Estimates, from a fitted model

# ML-estimated band gap [electronvolts]; ML-estimated volume per atom [Å³]; ML-estimated bulk modulus B [GPa]
CsBa₀.₀₄SmCd₀.₉₆Se₃ (Cmcm) is 2.47, 32.0, 24
CsGeS₃ is 2.93, 30.2, 13
Ag₂ZnSnTe₃.₉₄Se₀.₀₆ is 0.76, 31.1, 39
NaSm₀.₈₅Ho₀.₁₅S₂ is 3.44, 23.4, 46
Al₀.₄₅Cd₀.₇₉Sb₀.₂₁S₀.₅₅ is 1.54, 24.2, 52
Te₀.₉₆As₀.₀₄ is 0.38, 33.4, 22
MgSb₁.₉₈Bi₀.₀₂Se₄ is 1.00, 26.6, 31
Ga₀.₉In₀.₁SiTe is 1.33, 26.4, 36
Zn(LaO3)2 (P42/mnm) is 4.00, 13.26, 130
Ge(SO₃)₂ is 5.79, 14.21, 20
Ca₃TeAu₂O₉ is 2.40, 12.93, 110
TiGe0.08O1.92 is 2.63, 11.03, 190
ZrNa₃InO₅ is 4.45, 12.40, 100
P2S9V3 is 1.17, 20.2, 31
Tl₀.₀₈Na₀.₉₂F is 7.96, 13.52, 44
InSbO₄ (P4₂/mnm) is 3.55, 11.91, 200